Crystal, Space group, System, Method, 100 × κ_C/(κ_P + κ_C)
Ba1 Bi2 O4, Fd-3m, for T = 300 K, ML-r2SCAN, 19.4
Ca1 Ge1 Mn1, P4/nmm, for T = 300 K, ML-r2SCAN+rVV10, 1.4
Na2S, Fm-3m, at 300 K, ML-r2SCAN+rVV10, 2.5
Cd6 Mg1 O11 Pb2, P1, for T = 300 K, ML-r2SCAN, 12.3
F2 Ge2 Mg5 O8, P2₁/c, for T = 300 K, ML-r2SCAN, 7.4
Br4 Dy1 La1 Na10 O6, Pnma, for T = 300 K, ML-r2SCAN, 34.2
Al4 S4 Se2 Sn1, I422, for T = 300 K, ML-r2SCAN+rVV10, 11.0
La2 O6 Sr1 Zr1, R3, for T = 300 K, ML-r2SCAN, 6.7
SrMgP2O7, P-1, at 300 K, ML-r2SCAN, 20.7
magnesium tetraborate, Cmcm, for T = 300 K, ML-r2SCAN+U, 1.7
Ga1 In1 S3, P6₁, for T = 300 K, ML-r2SCAN, 5.9
BaY2PdO5, P4/mbm, at 300 K, ML-r2SCAN, 16.7